Crystal & Space group & Method & Remark & Result \\
\hline
Ta2Ni/Cd2SeTe(001) & - & ML-r2SCAN with HSE06 band edges & this method failed a lab check & E_c − E_F at the interface 0.10 eV \\
InZr4Sc3 (20-21) & P-6m2 & ML-r²SCAN & - & work function Φ 3.52 eV \\